Estimated by a model fitted to DFT

{"formula": "hexagonal boron nitride", "case": "W–Ti complex (W_B–Ti_B)", "xc": "estimated hybrid DFT (HSE06)", "binding energy (positive if they attract) (Ti_B(+1) + W_B(+2) → Ti_B–W_B(+3)) [eV]": -0.98}
{"formula": "2H-tungsten diselenide", "case": "Si–Na complex (Si_Se–Na_W)", "xc": "estimated hybrid DFT (HSE06)", "remark": "shallow levels aren't counted", "transition level above valence band (+1/0) [eV]": 0.2}
{"formula": "bixbyite indium oxide", "sg": "Ia-3", "case": "Cu–S complex (Cu_i–S_O)", "xc": "ML-hybrid DFT (HSE06)", "remark": "shallow levels aren't counted", "transition level above valence band (+7/+6) [eV]": 0.12}
{"formula": "monoclinic hafnium oxide", "case": "La–Cu complex (La_Hf–Cu_Hf)", "xc": "ML-hybrid DFT (HSE06)", "remark": "shallow levels aren't counted", "transition level above valence band (0/-1) [eV]": 0.93}
{"formula": "4H-silicon carbide", "case": "pair made of a vanadium-for-Si substitution and a Ga-for-Si substitution", "xc": "estimated hybrid DFT (HSE06)", "binding energy (positive if they attract) (between neutral defects) [eV]": 1.47}
{"formula": "zinc-blende gallium arsenide", "case": "Ni–Ga complex (Ni_i–Ga_As)", "xc": "surrogate hybrid DFT (HSE06)", "remark": "shallow levels aren't counted", "transition level above valence band (+1/0) [eV]": 0.13}
{"formula": "2H-tungsten disulfide", "sg": "P63/mmc", "case": "Ni–Sn complex (Ni_i–Sn_W)", "xc": "surrogate hybrid DFT (HSE06)", "binding energy (positive if they attract) (Sn_W(-2) + Ni_i(+1) → Sn_W–Ni_i(-1)) [eV]": 1.18}
{"formula": "β-gallium oxide", "case": "vacancy–O complex (v_Ga–O_Ga)", "xc": "ML-hybrid DFT (HSE06)", "binding energy (positive if they attract) (O_Ga(+1) + v_Ga(+1) → O_Ga–v_Ga(+2)) [eV]": 0.84}
{"formula": "monoclinic zirconia", "case": "migration of the N interstitial, charge state +1", "xc": "ML-predicted DFT (r2SCAN)", "migration barrier [eV]": 2.24}
{"formula": "wurtzite aluminum nitride", "case": "Be–Li complex (Be_i–Li_Al)", "xc": "ML-predicted hybrid DFT (HSE06)", "binding energy (positive if they attract) (Li_Al(-1) + Be_i(+2) → Li_Al–Be_i(+1)) [eV]": 2.78}
{"formula": "fluorite-type calcium fluoride", "case": "vacancy-assisted diffusion of substitutional Ni on Ca sites, charge state 0", "xc": "surrogate DFT (r2SCAN)", "migration barrier [eV]": 2.36}
{"formula": "cubic boron arsenide", "sg": "F-43m", "case": "Mn–vacancy complex (Mn_i–v_B)", "xc": "ML-estimated hybrid DFT (HSE06)", "remark": "shallow levels aren't counted", "transition level above valence band (-1/-2) [eV]": 1.31}
{"formula": "gallium antimonide-I", "case": "F–Be complex (F_Sb–Be_Ga)", "xc": "surrogate hybrid DFT (HSE06)", "binding energy (positive if they attract) (Fermi level at mid-gap) [eV]": 0.5}
{"formula": "cubic diamond (carbon)", "case": "Sb–S complex (Sb_C–S_C)", "xc": "ML-hybrid DFT (HSE06)", "binding energy (positive if they attract) (between neutral defects) [eV]": 2.86}
{"formula": "α-quartz silica", "sg": "P3221", "case": "H–Al complex (H_i–Al_Si)", "xc": "estimated hybrid DFT (HSE06)", "binding energy (positive if they attract) (Al_Si(-1) + H_i(-1) → Al_Si–H_i(-2)) [eV]": -0.9}
{"formula": "wurtzite zinc oxide", "sg": "P63mc", "case": "F–Re complex (F_i–Re_Zn)", "xc": "surrogate hybrid DFT (HSE06)", "binding energy (positive if they attract) (Re_Zn(+1) + F_i(-1) → Re_Zn–F_i(0)) [eV]": 0.73}
{"formula": "TiN", "sg": "Fm-3m", "case": "Al migration by the vacancy mechanism, rock-salt, on N's site, paired with a vacancy of N", "xc": "ML-estimated DFT (r2SCAN)", "migration barrier [eV]": 4.02}
{"formula": "HZO", "sg": "Pc", "case": "La–As complex (La_Hf–As_Hf), long-range-ordered alloy", "xc": "surrogate hybrid DFT (HSE06)", "remark": "shallow levels aren't counted", "transition level above valence band (-2/-4) [eV]": 4.89}
{"formula": "ZnSe", "sg": "F-43m", "case": "Zr migration by the interstitial mechanism, zinc-blende, charge +1", "xc": "ML-predicted DFT (r2SCAN)", "migration barrier [eV]": 1.38}
{"formula": "cubic yttrium oxide", "sg": "Ia-3", "case": "Sn–N complex (Sn_Y–N_O)", "xc": "surrogate hybrid DFT (HSE06)", "binding energy (positive if they attract) (between neutral defects) [eV]": 3.19}
{"formula": "silicon-I", "case": "pair made of a vanadium interstitial defect and Sn on a lattice site", "xc": "ML-estimated hybrid DFT (HSE06)", "binding energy (positive if they attract) (Sn_Si(0) + vanadium_i(+1) → Sn_Si–vanadium_i(+1)) [eV]": 0.17}
{"formula": "zinc-blende InP", "sg": "F-43m", "case": "Be on In's site next to interstitial Co", "xc": "ML-hybrid DFT (HSE06)", "binding energy (positive if they attract) (Be_In(-1) + Co_i(+1) → Be_In–Co_i(0)) [eV]": 0.59}
{"formula": "rutile titanium dioxide", "case": "vacancy-assisted diffusion of substitutional Se on O sites, charge state +2", "xc": "ML-hybrid DFT (HSE06)", "migration barrier [eV]": 2.09}
{"formula": "α-alumina", "case": "Hf–Fe complex (Hf_Al–Fe_Al)", "xc": "ML-hybrid DFT (HSE06)", "binding energy (positive if they attract) (Fe_Al(-1) + Hf_Al(0) → Fe_Al–Hf_Al(-1)) [eV]": 1.17}
{"formula": "hexagonal gallium nitride", "case": "Sc–P complex (Sc_Ga–P_Ga)", "xc": "surrogate hybrid DFT (HSE06)", "remark": "shallow levels aren't counted", "transition level below conduction band (+2/0) [eV]": 0.3}
{"formula": "rhombohedral lanthanum aluminate", "sg": "R-3c", "case": "Li–Ca complex (Li_La–Ca_La)", "xc": "ML-hybrid DFT (HSE06)", "remark": "shallow levels aren't counted", "transition level above valence band (+2/+1) [eV]": 0.05}
{"formula": "cubic scandium oxide", "case": "Co–Zn complex (Co_i–Zn_Sc)", "xc": "surrogate hybrid DFT (HSE06)", "remark": "shallow levels aren't counted", "transition level above valence band (+1/0) [eV]": 3.22}
{"formula": "β-Si3N4", "sg": "P63/m", "case": "Al on Si's site next to Li on Si's site", "xc": "ML-hybrid DFT (HSE06)", "remark": "shallow levels aren't counted", "transition level above valence band (-1/-2) [eV]": 1.59}
{"formula": "hexagonal La2O3", "sg": "P-3m1", "case": "Fe on La's site next to Sc on La's site", "xc": "ML-hybrid DFT (HSE06)", "remark": "shallow levels aren't counted", "transition level below conduction band (0/-1) [eV]": 2.58}
{"formula": "Ge", "sg": "Fd-3m", "case": "Pd migration by the interstitial mechanism, diamond-cubic, charge +2", "xc": "ML-DFT (r2SCAN)", "migration barrier [eV]": 0.46}
{"formula": "tetragonal SrTiO3", "sg": "I4/mcm", "case": "Y on Sr's site next to a vacancy of Ti", "xc": "ML-predicted hybrid DFT (HSE06)", "binding energy (positive if they attract) (Fermi level at the conduction band's bottom) [eV]": 0.11}
{"formula": "sphalerite-type cadmium telluride", "case": "vacancy–Cu complex (v_Cd–Cu_Cd)", "xc": "ML-hybrid DFT (HSE06)", "remark": "shallow levels aren't counted", "transition level above valence band (-2/-3) [eV]": 0.98}